Q: What does ML-r²SCAN give for RaSO4 (I4_1/a)?
A: The hole eff. mass (ab plane) is 6.2 m0.

Q: What does ML-r2SCAN+rVV10 give for polonium monosulfide (P2_12_12_1)?
A: The effective mass of holes in the c direction is 1.12 m0.

Q: What does ML-r2SCAN with spin–orbit coupling give for Rb6InP3 (P-1)?
A: The SOC-induced conduction-band spin splitting is 0.0 meV.

Task: estimate the ML-r2SCAN with HSE06 band edges result for Au on Zn's site in Zn5Ge3Pt2Au10S20 (R-3m) (in the growth that favours it most) (remark: further charges may be stable).
Answer: ΔEf(q = +1) with the Fermi energy at the VBM 0.53 eV

Q: What does ML-r²SCAN give for La6Ga4Ni3Ru (Cm)?
A: The lowest Drude plasma frequency is 1.81 eV.

Q: What does ML-r2SCAN+rVV10 shifted to the HSE06 gap give for K5CuO2Te (P4/mmm)?
A: The predicted offset of the absorption onset above the band gap is 0.538 eV.

Q: What does ML-r2SCAN+rVV10 give for Rb4BeNb2Se8 (Cc)?
A: The magnetic moment per atom is 0.000 Bohr magnetons per atom.

Q: What does ML-r²SCAN give for Mn5Mo4Ni (P4/mmm)?
A: The mean-field ordering temperature is 1231 K.